Estimated by a model fitted to DFT

Calculations on interstitial vanadium paired with substitutional lanthanum on the zirconium site in monoclinic O2Zr with ML-hybrid DFT (HSE06) (remark: shallow levels aren't counted) yield a transition level below conduction band (-1/-2) of 0.22 eV.